Estimates, from a fitted model

ML-estimated high-frequency permittivity
gallium indium nitride Ga0.94In0.06N, 5.2
MnPbSe2O6, 3.94
KNbSiO5, 3.50
ZrSiH4C, 5.8
LaSbF8, 2.05
BaS1.88Se0.12, 4.64
cadmium silicide Cd2Si, 17.5
lead magnesium niobium oxide Pb1.83Mg0.51Nb1.49O6.39, 5.7